Machine-learning estimates, not calculations

1. wurtzite ZnO, Li at an interstitial site immediately neighbouring substitutional Sr on the Zn site: ML-estimated HSE06 binding energy (positive if they attract) (Sr_Zn(0) + Li_i(+1) → Sr_Zn–Li_i(+1)) 0.09 eV
2. anatase TiO2, C_O-Fe_Ti pair: surrogate HSE06 binding energy (positive if they attract) (C_O(+5) + Fe_Ti(-1) → C_O–Fe_Ti(+4)) 1.19 eV